Predictions of a model fitted to DFT (not first-principles results).

formula & symmetry & method & result \\
\hline
SbTeI & Pnma & ML-HSE06 & ε_inf 11 \\
Cu2(PO4)F & C2/c & ML-r2SCAN and HSE06 & ε_inf 3.2 \\
CaCuSi2AsO8 & R-3 & ML-HSE06 & ε_inf 3.1 \\
SrCaSn & P2_12_12_1 & ML-r²SCAN & ε_inf 14 \\
HfAlVWO9 & P2_1/c & ML-r2SCANh & ε_inf 4.2 \\
ordered Al0.875Sc0.125N & Cm & ML-r²SCAN & ε_inf 4.5 \\
Ca4MnMo3Se4O24 & P-1 & ML-r2SCAN+U and HSE06 & ε_inf 3.5 \\
Ca2Nd3As3Os2O19 & P2_1/c & ML-r²SCAN & optical dielectric constant calculated with r2SCAN 4.8 \\
Sn3Ge11Se12S4 & P2_1 & ML-r²SCAN & optical dielectric constant calculated with r2SCAN 10 \\
HoScHgO4 & I4/mmm & ML-HSE06 & ε_inf 4.5 \\
Ga3FeAs4 & P-43m & ML-r²SCAN & optical dielectric constant calculated with r2SCAN 14 \\
BaMg4Cd2Te7 & Cm & ML-HSE06 & ε_inf 5.8 \\
SrZr2O5 & Cmcm & ML-HSE06, on the structure from r2SCAN & high-frequency dielectric constant (HSE06) 3.6 \\
Na6Sc4Ti6O21 & C2/m & ML-r²SCAN & optical dielectric constant calculated with r2SCAN 4.1 \\
Mg7Ga14Bi2Te7Se21S3 & P1 & ML-HSE06 & ε_inf 6.5 \\
SrLiZn2O6 & Cm & ML-r²SCAN & optical dielectric constant calculated with r2SCAN 3.7 \\
LuGa3O6 & Pna21 & ML-r²SCAN & ε_inf 3.9 \\
Na3CaZr3Co7F28 & Pmma & ML-HSE06, on the structure from r2SCAN+U & ε_inf 2.3 \\
ZnGa2TeSe3 & P1 & ML-r²SCAN & ε_inf 7.4 \\
Sr3As14 & P2_1/c & ML-HSE06 & ε_inf 9 \\
Li2ScTlZn3S6 & P21 & ML-r²SCAN & optical dielectric constant calculated with r2SCAN 5.4 \\
Sr3SnTe4 & P4/mmm & ML-HSE06 & ε_inf 10 \\
FrHgI3 & P4/mmm & ML-r²SCAN & optical dielectric constant calculated with r2SCAN 5.2 \\
TiP3N4O2 & P312 & ML-HSE06 & ε_inf 4.1 \\
SnCd3Se4 & Pmn2_1 & ML-r2SCAN and r2SCAN+rVV10 & ε_inf 7.3 \\
Bi3SbS6 & P2_1/m & ML-r²SCAN & ε_inf 11 \\
K2TeBr6 (potassium hexabromotellurate) & Fm-3m & ML-r2SCAN and r2SCAN+rVV10 & ε_inf 4.2 \\
FeF2 (iron(II) fluoride) & P4_2/mnm & ML-HSE06 & ε_inf 2.4 \\
Nb2O5 & P21/m & ML-r²SCAN & optical dielectric constant calculated with r2SCAN 4.9 \\
CuC10N4H4S4Br2 & P-1 & ML-HSE06 & ε_inf 3.9 \\
CsCr5Se8 & C2/m & ML-r2SCAN and r2SCAN+rVV10 & ε_inf 11 \\
Na3Y3NpS8 & R-3m & ML-r²SCAN & optical dielectric constant calculated with r2SCAN 4.7 \\